# Estimates from a network trained on simulations for possibly hypothetical materials (not first-principles results)

an ML model of a dielectric-dependent hybrid+SOC predicts that the Ca0.5Pb0.5Zr0.5Hf0.5O3/PbHfxTi1−xO3 (x = 0.75) heterojunction, coherently strained to (001)-oriented K0.5Ag0.5SbO3 (remark: this method failed a lab check) has a CBO (PbHf0.75Ti0.25O3 − Ca0.5Pb0.5Zr0.5Hf0.5O3) of -1.48 eV.
an ML model of a dielectric-dependent hybrid+SOC predicts that the β-Al1.25In0.25Ga0.5O3/β-(AlxGa1−x)2O3 (x = 0.125) heterojunction, coherently strained to (010)-oriented β-AlGaO3 (remark: this method failed a lab check) has a CBO (β-Al0.25Ga1.75O3 − β-Al1.25In0.25Ga0.5O3) of -0.48 eV.
an ML model of a dielectric-dependent hybrid+SOC predicts that the PbTiO3/AgTaxNb1−xO3 (x = 0.25) heterojunction, coherently strained to (001)-oriented SrTiO3 (remark: this method failed a lab check) has a CBO (AgTa0.25Nb0.75O3 − PbTiO3) of -0.40 eV.
an ML model of a dielectric-dependent hybrid+SOC gives β-Al0.25In0.25Ga1.5O3/β-Al1.25Ga0.75O3 on β-AlIn0.25Ga0.75O3(−201) (remark: this method failed a lab check) a CBO (β-Al1.25Ga0.75O3 − β-Al0.25In0.25Ga1.5O3) of 0.92 eV.
an ML model of a dielectric-dependent hybrid+SOC gives the β-AlGaO3/β-Al0.75In0.5Ga0.75O3 heterojunction, coherently strained to (010)-oriented β-Al0.75In0.5Ga0.75O3 (remark: this method failed a lab check) a CBO (β-Al0.75In0.5Ga0.75O3 − β-AlGaO3) of -0.98 eV.
an ML model of a dielectric-dependent hybrid+SOC gives the β-Ga2O3/β-ScLuO3 heterojunction, coherently strained to (001)-oriented β-Al0.25In0.25Ga1.5O3 (remark: this method failed a lab check) a CBO (β-ScLuO3 − β-Ga2O3) of 2.15 eV.
an ML model of a dielectric-dependent hybrid+SOC predicts that the BaZrO3/BaZrxSn1−xO3 (x = 0.75) heterojunction, coherently strained to (001)-oriented BaZrO3 (remark: this method failed a lab check) has a CBO (BaZr0.75Sn0.25O3 − BaZrO3) of 0.31 eV.
an ML model of a dielectric-dependent hybrid+SOC gives the SrTiO3/BaTixGe1−xO3 (x = 0.75) heterojunction, coherently strained to (001)-oriented KTa0.25Nb0.75O3 (remark: this method failed a lab check) a CBO (BaTi0.75Ge0.25O3 − SrTiO3) of -0.11 eV.